Estimates, from a fitted model

Columns: ML-estimated formation enthalpy [eV/atom]; ML-estimated incompressibility [gigapascals]
Zr1.79Si0.21O4 [Pbcn, #60], -3.72 200
Cr2Mo, 0.04 210
LuAsO2F4, -2.97 50
SbAu3, 0.00 110
CuPrNa2Sb6, -0.49 41
AgYCs2Cl6, -2.20 26
PH2 [I4/mmm, #139], 0.01 6.6
DyO3Tm, -3.91 160
NaYCl4, -2.44 21
YFe, -0.05 72
SnAg24Si2S18, -0.25 48
SrCl2O6, -0.87 29
O3RbSb, -1.84 68
Eu2V2O2, -2.09 100
Rb2AgEuCl6, -2.03 26
RuGe3, -0.20 130
Au3Al, -0.27 140
Cs2SeBr6, -1.08 14
Rh5Sb3, -0.47 170
Fe2SiO5 [Pnnm, #58], -2.21 150
Ba5B4O11, -3.06 62
ZnTe6S13, -0.06 19
EuBr2, -2.38 29
CeCs2KCl6, -2.48 18
H8Pt, 0.11 12
NBr3, 0.20 8.0
TbOF, -4.21 140
TlBr3, -0.58 13
Ca2O4Pt, -2.28 140
AuSe2Tl3, -0.30 24
Cu2Cd, -0.03 110
Pd3Mg2Y3, -0.73 77